Estimates for ideal, clean interfaces

Formula, Method, Remark, Work of separation [J/m2]
Fd-3m ZrW2(111) on Pm-3m HoMg(110), surrogate r²SCAN+rVV10, -, 3.5
orthorhombic PdSi(101)/hexagonal Re(0001) interface, surrogate r²SCAN+rVV10, -, 3.7
P4/nmm CaHCl(001) on C2/c Ta2O5(110), surrogate r²SCAN+rVV10, -, 0.4
hexagonal Pd2Si(11-21)/β′-TaRu(110) interface, surrogate r²SCAN+rVV10, -, 4
perovskite CaSnO3(010)/rhombohedral LiCoO2(10-14) interface, surrogate r²SCAN+rVV10, -, 2.2
CrB-type TaB(001)/tetragonal CuInS2(110) interface, surrogate r²SCAN+rVV10, this method failed a lab check: work of separation, 2.2
rhombohedral Ni3C(01-12)/tetragonal CdZnTe2(100) [zincblende (110)] interface, surrogate r²SCAN+rVV10, this method failed a lab check: work of separation, 1.8
body-centered tetragonal In(101)/trigonal Ag2F(01-11) interface, surrogate r²SCAN+rVV10, -, 1.3
Sc(0001) deposited on rutile-type GeO2(110), surrogate r²SCAN+rVV10, this method failed a lab check: a work of adhesion's change between two substrates, 3.6
TaN(10-10) (P-62m)/monoclinic SrAl4O7(001) interface, surrogate r²SCAN+rVV10, this method failed a lab check: work of separation, 2.3
P63/mmc Co(0001) on P-3m1 La2O2S(01-11), surrogate r²SCAN+rVV10, this method failed a lab check: work of separation, 1.2
hexagonal LaZn5(11-21)/triclinic Ca2V2O7(001) interface, surrogate r²SCAN+rVV10, this method failed a lab check: work of separation, 1.3
Pm-3m MgAu(100) on P63mc AlN(11-20), surrogate r²SCAN+rVV10, this method failed a lab check: work of separation, 1.7
orthorhombic PtGe2(010)/orthorhombic CaH2(001) interface, surrogate r²SCAN+rVV10, this method failed a lab check: work of separation, 1.1
Cd(0001) deposited on RuO2(110), surrogate r²SCAN+rVV10, "this method has passed no lab check, and failed one on pairs that react", 1.4
C15 HfMo2(110)/rhombohedral RbHoO2(10-14) interface, surrogate r²SCAN+rVV10, this method failed a lab check: work of separation, 1.7
tetragonal TaMoN(001)/hexagonal MoTe2(0001) interface, surrogate r²SCAN+rVV10, this method failed a lab check: work of separation, 0.9
B20 PdGa(110)/hexagonal TiSe(10-10) interface, surrogate r²SCAN+rVV10, -, 1.5
hexagonal Cr2AlC(0001)/CsCl-type TmTl(111) interface, surrogate r²SCAN+rVV10, -, 3
Ta(110) deposited on LaInO3(010), surrogate r²SCAN+rVV10, this method failed a lab check: a work of adhesion's change between two substrates, 3.6
tetragonal SrO2(001)/monoclinic Ag2ZnSiO4(010) interface, surrogate r²SCAN+rVV10, -, 0.7
spinel ZnCr2O4(110)/trigonal La2O3(0001) interface, surrogate r²SCAN+rVV10, -, 1.4
I4/mmm Ba2ZrO4(110) on P-3m1 Tm2O2S(01-11), surrogate r²SCAN+rVV10, -, 1.3
orthorhombic V3B4(112)/orthorhombic Mo2C(101) interface, surrogate r²SCAN+rVV10, -, 4.5
hexagonal AlB2(10-12)/orthorhombic KAuO2(010) interface, surrogate r²SCAN+rVV10, this method failed a lab check: work of separation, 1
Pb(001) deposited on TaC(001), surrogate r²SCAN+rVV10, "this method has passed no lab check, and failed one on pairs that react", 1
scheelite-type CaZnF4(001)/orthorhombic Sr3GeO(010) interface, surrogate r²SCAN+rVV10, -, 1.4
orthorhombic SrSn(001)/fcc Pd(111) interface, surrogate r²SCAN+rVV10, -, 2.6
Ibam Na3AgO2(001) on P4/nmm CaHCl(001), surrogate r²SCAN+rVV10, -, 0.3
tetragonal MnIr(110)/tetragonal Ba3SiO5(110) interface, surrogate r²SCAN+rVV10, this method failed a lab check: work of separation, 1.5
rhombohedral Sb2TeSe2(0001)/tetragonal Ba2ZnN2(101) interface, surrogate r²SCAN+rVV10, -, 0.5
Pnma Co2Si(100) on Cmcm TiSi2(001), surrogate r²SCAN+rVV10, -, 5